Surrogate-model predictions

{"formula": "zircon, ZrSiO4", "case": "vacancy of O next to interstitial Cu", "xc": "ML-HSE06", "binding energy (positive if they attract) (between neutral defects) [eV]": 1.97}
{"formula": "wurtzite ZnO", "sg": "P63mc", "case": "first-neighbour pair formed by substitutional Hf on the Zn site and a single Zr atom replacing Zn", "xc": "ML-estimated HSE06", "binding energy (positive if they attract) (Hf_Zn(+2) + Zr_Zn(+2) + e⁻ → Hf_Zn–Zr_Zn(+3)) [eV]": -1.19}
{"formula": "rutile GeO2", "sg": "P42/mnm", "case": "Al_Ge-Li_i complex", "xc": "surrogate HSE06", "energy released by the reaction Al_Ge(-1) + Li_i(+1) → Al_Ge–Li_i(0) [eV]": 0.52}
{"formula": "InGaZnO4", "sg": "P2/m", "case": "complex of substitutional Ti on the In sublattice and interstitial Co, an ordered alloy", "xc": "ML-estimated HSE06", "binding energy of the complex formed via Ti_In(+1) + Co_i(+1) → Ti_In–Co_i(+2) [eV]": -0.26}
{"formula": "bixbyite In2O3", "sg": "Ia-3", "case": "complex of Be on the In site and a Ni interstitial", "xc": "surrogate HSE06", "pair binding energy (Be_In(-1) + Ni_i(+2) → Be_In–Ni_i(+1)) [eV]": 1.93}
{"formula": "w-AlN", "case": "one Nb atom in place of a host Al atom immediately neighbouring Ge on the Al sublattice", "xc": "ML-HSE06", "binding energy (positive if they attract) (Ge_Al(+1) + Nb_Al(+2) → Ge_Al–Nb_Al(+3)) [eV]": -1.05}
{"formula": "zinc-blende BAs", "case": "C on the B site paired with W on the B site", "xc": "surrogate HSE06", "binding energy (positive if they attract) (C_B(+1) + W_B(0) → C_B–W_B(+1)) [eV]": 0.47}
{"formula": "fluorite CaF2", "case": "Mg_Ca substitutional defect adjacent to the Al-on-Ca substitution", "xc": "surrogate HSE06", "complex binding energy with E_F at the conduction band's bottom [eV]": 0.1}
{"formula": "Si2N2O", "sg": "Cmc21", "case": "interstitial H atom and a vacancy left by a missing O atom on neighbouring sites", "xc": "ML-predicted HSE06", "Fermi-level-dependent binding energy at the conduction band's bottom [eV]": -0.27}
{"formula": "diamond", "case": "extra F atom between lattice sites adjacent to a single P atom replacing C", "xc": "surrogate HSE06", "binding energy (positive if they attract) (Fermi level at the conduction band's bottom) [eV]": 0.48}
{"formula": "zinc-blende GaSb", "case": "nearest-neighbour pair of the F_i defect and C on the Sb sublattice", "xc": "ML-estimated HSE06", "binding energy of the neutral pair [eV]": 0.83}
{"formula": "fluorite CeO2", "case": "iron in place of one cerium atom next to an extra, interstitial cerium atom", "xc": "ML-estimated HSE06", "binding energy (positive if they attract) (Fe_Ce(-1) + Ce_i(+3) → Fe_Ce–Ce_i(+2)) [eV]": 1.65}
{"formula": "HfZrO4", "sg": "Pc", "case": "Cu on Zr's site next to Sr on Hf's site, an ordered alloy", "xc": "ML-HSE06", "fixed-charge binding energy for Cu_Zr(-1) + Sr_Hf(-2) → Cu_Zr–Sr_Hf(-3) [eV]": 0.46}
{"formula": "zinc-blende GaP", "sg": "F-43m", "case": "Cu_Ga-Mn_i complex", "xc": "ML-estimated HSE06", "E_B (neutral) [eV]": 2.77}
{"formula": "wurtzite GaN", "sg": "P63mc", "case": "K_i-Mn_i pair", "xc": "ML-predicted HSE06", "binding energy for all-neutral constituents [eV]": 0.26}
{"formula": "α-Al2O3", "case": "single Cr interstitial and a single Be interstitial side by side", "xc": "estimated HSE06", "binding energy for Be_i(+2) + Cr_i(+3) → Be_i–Cr_i(+5) [eV]": -1.68}
{"formula": "β-Ga2O3", "case": "Mo replacing a Ga atom paired with a Zr atom occupying a Ga site", "xc": "ML-predicted HSE06", "energy released by the reaction Mo_Ga(+2) + Zr_Ga(+1) → Mo_Ga–Zr_Ga(+3) [eV]": -0.67}
{"formula": "baddeleyite (ZrO2)", "case": "nearest-neighbor pair of a H_i interstitial and a Cr atom at an interstitial site", "xc": "ML-HSE06", "neutral binding energy [eV]": 1.88}
{"formula": "bixbyite Sc2O3", "case": "Sb on Sc's site next to interstitial Cu", "xc": "ML-predicted HSE06", "binding energy (attraction positive) for Sb_Sc(+2) + Cu_i(+1) → Sb_Sc–Cu_i(+3) [eV]": -0.25}
{"formula": "tetragonal SrTiO3", "case": "one Na atom in place of a host Sr atom directly beside P at a site normally held by Sr", "xc": "ML-estimated HSE06", "fixed-charge binding energy (q = +2) [eV]": 0.16}
{"formula": "cuprite Cu2O", "case": "Hf on Cu's site next to Y on Cu's site", "xc": "ML-estimated HSE06", "stabilization energy of the pair in Hf_Cu(+1) + Y_Cu(+2) → Hf_Cu–Y_Cu(+3) [eV]": -0.74}
{"formula": "diamond-cubic Ge", "case": "nearest-neighbor pair of O in place of one Ge atom and a Mg atom occupying a Ge site", "xc": "estimated HSE06", "complex binding energy, Mg_Ge(-2) + O_Ge(0) → Mg_Ge–O_Ge(-2) [eV]": 1.66}
{"formula": "rhombohedral LaAlO3", "sg": "R-3c", "case": "N on O's site next to interstitial Co", "xc": "ML-estimated HSE06", "E_B (neutral) [eV]": 3.01}
{"formula": "monoclinic HfO2", "sg": "P21/c", "case": "Cu interstitial paired with a Mn interstitial", "xc": "ML-estimated HSE06", "binding energy (positive if they attract) (Cu_i(+2) + Mn_i(+2) → Cu_i–Mn_i(+4)) [eV]": -0.48}
{"formula": "rutile SnO2", "case": "Y on Sn's site next to Zn on Sn's site", "xc": "ML-HSE06", "binding energy with pair and constituents neutral [eV]": 1.28}
{"formula": "silicon", "case": "complex of the C-on-Si substitution and the Ag-on-Si substitution at nearest-neighbour separation", "xc": "estimated HSE06", "binding energy (positive if they attract) (Fermi level at the valence band's top) [eV]": 0.72}
{"formula": "rock-salt MgO", "case": "interstitial Fe next to interstitial H", "xc": "estimated HSE06", "association energy for Fe_i(+1) + H_i(+1) → Fe_i–H_i(+2) [eV]": -0.16}
{"formula": "cubic GaAs", "case": "La on the Ga sublattice paired with substitutional Sn on the Ga site at nearest-neighbour distance", "xc": "ML-predicted HSE06", "binding energy of the pair in charge state +1 [eV]": -0.01}
{"formula": "zinc-blende SiGe", "sg": "F-43m", "case": "first-neighbour pair formed by Br at a site normally held by Ge and the N-on-Si substitution, an ordered alloy", "xc": "ML-estimated HSE06", "binding energy (positive if they attract) (Br_Ge(+1) + N_Si(0) → Br_Ge–N_Si(+1)) [eV]": 2.07}
{"formula": "hafnon, HfSiO4", "case": "K on Si's site next to Mo on Si's site", "xc": "ML-predicted HSE06", "binding energy (positive if they attract) (K_Si(-3) + Mo_Si(+2) → K_Si–Mo_Si(-1)) [eV]": 2.14}
{"formula": "4H-SiC", "case": "Lu_Si substitutional defect and a single Ag atom replacing C on neighbouring sites", "xc": "ML-predicted HSE06", "binding energy (positive if they attract) (Fermi level at the conduction band's bottom) [eV]": -0.61}
{"formula": "2H-WS2", "case": "nearest-neighbour pair of Br on the S sublattice and the N-on-S substitution", "xc": "estimated HSE06", "binding energy (positive if they attract) (Br_S(+1) + N_S(-1) → Br_S–N_S(0)) [eV]": 0.61}